Estimates from a network trained on simulations for real and hypothetical materials

We ran ML-r2SCAN on monoclinic Al2In2Ga4Cu3 (C2/m, No. 12) and found that its reflectivity at 450 nm is 76.5 %.